# Approximate values from a learned model for known or invented materials

Calculations on amorphous Si67Al21Y12 oxynitride with 39% N with ML-r2SCAN (remark: a learned potential made the glass) yield an E$_{form}$ of -2.26 eV/atom.

Calculations on amorphous Si73Sc21Al6 oxide with ML-r2SCAN (remark: a learned potential made the glass) yield an E$_{form}$ of -3.06 eV/atom.

Calculations on a-As$_{25}$P$_{3}$S$_{18}$Se$_{54}$ with ML-r²SCAN+D3 (remark: a learned potential made the glass) yield an E$_{form}$ of -0.01 eV/atom.

With ML-r2SCAN, we obtain for a-AlSiO$_{x}$N$_{y}$ (Al:Si = 55:45, O:N = 80:20) (remark: a learned potential made the glass) an E$_{form}$ of -2.59 eV/atom.

With ML-r2SCAN, we obtain for a-SiMgO$_{x}$N$_{y}$ (Si:Mg = 87:13, O:N = 90:10) (remark: a learned potential made the glass) an E$_{form}$ of -2.69 eV/atom.

With ML-r2SCAN, we obtain for a-Mg$_{0.37}$Ge$_{0.35}$La$_{0.28}$O$_{1.49}$ (remark: a learned potential made the glass) an E$_{form}$ of -2.85 eV/atom.

Calculations on amorphous As86Al14 oxynitride with 29% N with ML-r2SCAN (remark: a learned potential made the glass) yield an E$_{form}$ of -1.52 eV/atom.

With ML-r2SCAN, we obtain for a-Sc$_{0.45}$Ta$_{0.29}$Si$_{0.26}$O$_{1.92}$ (remark: a learned potential made the glass) an E$_{form}$ of -3.22 eV/atom.